# Approximate values from a learned model for possibly hypothetical materials (not first-principles results)

Q: What does ML-r²SCAN+U give for K2Fe(SeO3)2 in R-3m (at 300 K)?
A: The lattice thermal conductivity κl in the absence of isotopic disorder is 1.7 W/(m·K).